Na16RbV8Mn7H48 in P-3m1 | ML-r2SCAN+rVV10 | ρ 2.6 g/cm³
LaZn (111)/BaSrTi2O6 (110) [perovskite (100)] | ML-r2SCAN+rVV10 with HSE06 band edges (remark: this method failed a lab check) | p-type SBH 3.2 eV